Estimates from a network trained on simulations for materials that may not exist.

ML-r²SCAN+rVV10 run on proustite silver thioarsenite finished: cohesive energy of the solid = 3.26 eV per atom
ML-r²SCAN run on Ca2ZnAu3 (Cm) finished: cohesive energy of the solid = 3.37 eV per atom
ML-r²SCAN+rVV10 run on InGe3S4 (Pm-3m) finished: cohesive energy of the solid = 3.62 eV per atom
ML-r²SCAN run on Mn6IrPt5 (Immm) finished: cohesive energy of the solid = 5.32 eV per atom
ML-r²SCAN+rVV10 run on CsSrVO4 (P2_1/m) finished: cohesive energy of the solid = 5.55 eV per atom
ML-r²SCAN+rVV10 run on K2NbSCl5 (I4mm) finished: cohesive energy of the solid = 3.89 eV per atom
ML-r²SCAN run on Nb2W4C3P3 (C2/c) finished: cohesive energy of the solid = 6.94 eV per atom
ML-r²SCAN run on Ag4AuAl (Amm2) finished: cohesive energy of the solid = 3.15 eV per atom
ML-r²SCAN run on CsHgBeF6 (C2) finished: cohesive energy of the solid = 3.62 eV per atom
ML-r²SCAN+rVV10 run on Tl2NpBaS4 (P2/m) finished: cohesive energy of the solid = 4.51 eV per atom
ML-r²SCAN run on Co2SbPd7PtAu2 (P-4m2) finished: cohesive energy of the solid = 4.23 eV per atom
ML-r²SCAN run on BaCu2In (R-3m) finished: cohesive energy of the solid = 3.24 eV per atom
ML-r²SCAN run on Sc7NbO16 (P-1) finished: cohesive energy of the solid = 6.67 eV per atom
ML-r²SCAN run on La6GeSb (P4/mmm) finished: cohesive energy of the solid = 4.35 eV per atom
ML-r²SCAN run on ZnAl2SnN4 (Cmc21) finished: cohesive energy of the solid = 4.69 eV per atom
ML-r²SCAN run on TaMo10AuC6 (Cmcm) finished: cohesive energy of the solid = 6.44 eV per atom
ML-r²SCAN run on Lu6VCu7 (Cm) finished: cohesive energy of the solid = 4.34 eV per atom
ML-r²SCAN+rVV10 run on RbYGeS3 (P21/m) finished: cohesive energy of the solid = 4.62 eV per atom
ML-r²SCAN+rVV10 run on PuSe (Fm-3m) finished: cohesive energy of the solid = 5.04 eV per atom
ML-r²SCAN+rVV10 run on Mn (P2/m) finished: cohesive energy of the solid = 3.50 eV per atom
ML-r²SCAN run on Na3Rb4FrF8 (R-3m) finished: cohesive energy of the solid = 3.70 eV per atom
ML-r²SCAN run on Cs2TlW2V2O12 (P-4m2) finished: cohesive energy of the solid = 5.66 eV per atom
ML-r²SCAN run on Y3RhIn3Sn2 (P-62m) finished: cohesive energy of the solid = 4.25 eV per atom
ML-r²SCAN+rVV10 run on Rb5PdAs2 (P63/mmc) finished: cohesive energy of the solid = 2.26 eV per atom